Approximate values from a learned model for real and hypothetical materials (not simulated directly).

Calculations on KNa₃Li₁₂Si₄O₁₆ [I4/m] with ML-DD-r²SCANH with spin-orbit coupling yield a predicted band gap of 9.20 eV.

With an ML model of the study of adsorption in HSE06 (starting from r²SCAN's structures), we obtain for the (0001) surface of Be2BAsSeS [P3m1] an adsorption energy of F by HSE06 of -0.64 eV.

Calculations on SrTi₉Al₂Co₉ [P-4m2] with ML-DFT (r2SCAN) yield a bulk modulus of 104 GPa.

With ML-DFT (r2SCAN), we obtain for SmAl₂C₂ [Cm] (remark: 4f levels left out) a predicted band gap of 0.00 eV.

Calculations on CaPd₂P [Pnma] with ML-DFT (r2SCAN) yield a formation energy of -0.94 eV/atom.

Calculations on the (11-2) surface of Y₃Ir₂Sn₄ [C2/m] with ML-DFT (r2SCAN) yield a work function of 3.95 eV.

Calculations on WCl₂OF₂ [R3m] with ML-DFT (r2SCAN) yield a hole mass of 5.7 m_e.

With ML-r²SCAN+rVV10, we obtain for amorphous H-W-Si-C (28 at.% W, 18 at.% Si and 14 at.% C, balance H, density 1.810 g/cm³) (remark: a learned potential made the glass) a Young's modulus of 98 GPa.